Crystal; Symmetry; System; Functional; Remark; Result
(111) Nb6ZnCu surface; #200; -; ML-r2SCAN; -; surface energy 2.15 J/m2
(110) Pd5Se2 surface; #15; -; ML-r2SCAN; -; work function 5.00 eV
Bi2STe2; #129; Bi diffusion via vacancies, ion charge: 3, path: the easiest; ML-HSE06 on a learned potential's paths; -; migration barrier 0.89 eV
(211) pyrochlore Mn2Sc2O7 surface; -; -; ML-r2SCAN; -; ionization potential 5.66 eV
Cmcm CaSO4(100) on 6H SiC(0001)B; -; -; ML-r2SCAN+rVV10 with HSE06 band edges; -; valence offset (film less substrate) -3.23 eV
(100) Am7InIr7N15 surface; #12; -; ML-r2SCAN; -; surface energy 1.39 J/m2
a-Ge-Al-Sc-O (cation ratio Ge:Al:Sc = 61:35:4); -; -; an ML model of a learned potential; -; density 3.30 g/cm³
La4CuBiSb3Rh6; #186; -; ML-r2SCAN; -; plasma frequency 2.25 eV
tetragonal MgF2 (100)/orthorhombic HfGeTe4 (010) heterointerface; -; -; ML-r2SCAN+rVV10 with HSE06 band edges; -; valence offset (film less substrate) -6.43 eV
SrHf0.5Ti0.5O3/La0.5Bi0.5AlO3 on Sr0.5Pb0.5TiO3(001); -; -; an ML model of a dielectric-dependent hybrid + SOC; this method failed a lab check; hole barrier from the first layer into the second -0.39 eV
RuIr2Zn9; P312; -; ML-r2SCAN; -; plasma frequency 3.87 eV
Sc2CdB2; #36; -; ML-r2SCAN; -; plasma frequency 3.89 eV
(311) La2RuAu surface; #225; -; ML-r2SCAN; -; surface energy 0.81 J/m2
amorphous molybdenum-scandium-boron alloy (53 at.% Mo, 9 at.% Sc and 38 at.% B); -; -; ML-r2SCAN; a learned potential made the glass; formation energy -0.13 eV/atom
amorphous germanium-arsenic-selenium (9 at.% Ge, 63 at.% As and 28 at.% Se); -; -; ML-r2SCAN+rVV10; a learned potential made the glass; formation energy 0.03 eV/atom
β-Al0.5Ga1.5O3/β-Al0.75In0.25GaO3 on β-AlIn0.25Ga0.75O3(010); -; -; an ML model of a dielectric-dependent hybrid + SOC; this method failed a lab check; electron barrier from the first layer into the second 0.02 eV
CoNi18Pt; #225; -; ML-r2SCAN; -; plasma frequency 5.85 eV
Mo; P63/mmc; dilute Bi solute; ML-r2SCAN; -; heat of solution from its element 2.33 eV
Ti5Sn3/GaN (000-1) Schottky junction; -; -; ML-r2SCAN; -; interface energy -0.13 J/m²
(10-11) CoTi3N2 surface; #194; -; ML-r2SCAN; -; surface energy 2.08 J/m2
orthorhombic Te2SO7 (010)/cubic InP (111)B heterointerface; -; -; ML-r2SCAN+rVV10 with HSE06 band edges; -; valence offset (film less substrate) -4.01 eV
(115) Nb9Ga21SiSn5 surface; #115; -; an ML model of the study of adsorption in HSE06+D4 (starting from r2SCAN's structures); -; adsorption energy of OH by HSE06+D4 -1.10 eV
CoSrIrO6; P-31c; -; ML-r2SCAN+U; without LO-TO splitting; highest zone-center phonon 719 cm-1
TiNi5; Cmmm; (131) surface; ML-RPBE; -; adsorption energy of O by RPBE -0.68 eV